{"formula": "CuLa3Se2", "sg": "#65", "xc": "ML-r2SCAN", "remark": "probably metallic, and in good metals electrons carry most of the heat", "minimum lattice thermal conductivity [W/(m K)]": 0.49}
{"formula": "Tl4SiSe4", "sg": "P21/c", "xc": "ML-r²SCAN+rVV10 shifted to the HSE06 gap", "refractive index at long wavelengths": 3.0}